# Properties predicted by machine learning for possibly hypothetical materials

an ML model of the study of a defect (r2SCAN+rVV10, against HSE06's band edges) gives O_P in trigonal HgAsP (P3m1) (remark: further charges may be stable) an energy of formation of the defect with the Fermi energy at the gap centre, in the growth limit that favours it of 1.97 eV.